β-(In0.125Ga0.875)2O3/β-Al1.25In0.25Ga0.5O3 heterojunction, pseudomorphic on β-Al0.75Ga1.25O3(−201) / an ML model of a dielectric-dependent hybrid + SOC (remark: this method failed a lab check) / electron barrier from the first layer into the second 0.8 eV
Ba5LiI5 (C2/m) / ML-r²SCAN+rVV10 (remark: without LO-TO splitting) / top optical phonon 194 cm⁻¹
Sr2Ni2Ge (C2/c), (001) slab / ML-r²SCAN+rVV10 / work function 2.5 eV
Li7Cr4HO16 (C222) / ML-r²SCANh / energy of formation -2.0 eV per atom
film of P-AuBr (001) on rhombohedral Sr3P2O8 (0001) / ML-r²SCAN+rVV10 with HSE06 band edges / valence offset (film less substrate) 0.2 eV
NaCdSb (Pbca), Na monovacancy / ML-r²SCAN+rVV10 with HSE06 band edges (remark: further charges may be stable) / transition level above valence band (0/-1) 0.0 eV
film of perovskite GdScO3 (110) on tetragonal CuGaSe2 (101), fit 2 / ML-r²SCAN+rVV10 with HSE06 band edges (remark: 4f levels left out) / valence offset (film less substrate) -2.4 eV
glassy (SiO2)0.758(Ta2O5)0.224(B2O3)0.019 / ML-r²SCAN+rVV10 (remark: a learned potential made the glass) / Young's modulus 69 GPa
(Sn,Tb)O_x-inserted amorphous SiO2/HfO2 (inserted cations: 75% Sn, 25% Tb) / ML-r²SCAN (remark: a learned potential made the glass; this method failed a lab check; the HfO2 is largely crystalline) / threshold shift -0.11 V
barium titanium oxide (C2221), interstitial F, in the growth that favours it most / ML-r²SCAN with HSE06 band edges (remark: further charges may be stable) / formation energy with Fermi level in mid gap 2.5 eV
Ca4PNSe (Cmcm) / ML-HSE06 / estimated band gap 1.6 eV
In3C (P-3m1), (01-12) slab / ML-r²SCAN+D4 / surface energy 0.5 J/m²
Sc5Pt4Cu (P4/mmm) / ML-r²SCAN / plasma frequency 5.9 eV
Zr4As3Sb (P-3m1) / ML-r²SCAN / bulk modulus 118 GPa
Ba2BiInO6 (P-1) / ML-r²SCAN / estimated band gap 0.7 eV
Na4YPu3S8 (R-3m), (10-11) slab / ML-r²SCAN / adsorption energy of CH3 by r2SCAN 0.7 eV
InAlAs (In fraction 0.8125)/Al0.0625Ga0.9375As0.75Sb0.25 heterojunction, pseudomorphic on InP(001) / ML-HSE06 + SOC (remark: this method failed a lab check) / hole barrier from the first layer into the second -0.3 eV
CsK6(BO3)2F (Pnma), (100) slab, from the bulk band edges / ML-r²SCAN / ionization potential 3.0 eV
amorphous Al60Ta22Ni18 oxide / ML-r²SCAN+rVV10 (remark: a learned potential made the glass) / density 5.1 g/cm³
Bi16Ni7SO48 (C2/m) / ML-r²SCAN+U / shear modulus 69 GPa
Tl6Pb3SI10 (P213) / ML-r²SCAN+rVV10 / hole mass 1.3 m_e
R-3m PdCoO2(0001) on R-3m Bi(0001) / ML-r²SCAN+rVV10 (remark: this method failed a lab check) / work of separation 2.7 J/m²
Bi(0001) on YF3(010) (β-YF3 structure) / ML-r²SCAN+rVV10 with HSE06 band edges / electron barrier 3.7 eV
TaTiRu2 (Fm-3m) / ML-r²SCAN / energy of formation -0.6 eV per atom
GdAgSi3 (I4mm), (112) surface / ML-r²SCAN+rVV10 / surface energy 0.9 J/m²
RaAl4O7 (Pmn21), Tm dopant on a Ra site, in the growth that favours it most / ML-r²SCAN with HSE06 band edges (remark: further charges may be stable) / formation energy with Fermi level in mid gap 0.9 eV
ML GaSe supported on CuZn (110) / ML-r²SCAN+rVV10 with HSE06 band edges (remark: this method failed a lab check) / electron barrier 1.0 eV
ZrRh3 on AlN (0001) / ML-r²SCAN / interface energy 1.9 J/m²
Zn3Pd4O12 (Im-3) / ML-r²SCAN / energy of formation -0.7 eV per atom
InAu4Zn2 (I4/mmm) / ML-r²SCAN / resistivity at 300 K 14 μΩ cm
osmium tetraphosphide (P-1), O dopant on a P site, in the growth that favours it most / ML-r²SCAN with HSE06 band edges (remark: further charges may be stable) / formation energy with Fermi level in mid gap 2.4 eV
ZnCdS (Zn fraction 0.5625)/HgZnS (Hg fraction 0.5) heterojunction, pseudomorphic on GaSb(001) / ML-HSE06 + SOC (remark: this method failed a lab check) / electron barrier from the first layer into the second -0.7 eV